Estimates, from a fitted model

The ML-estimated band gap energy of Fe0.27Cd0.73Al2O4 equals 3.98 eV.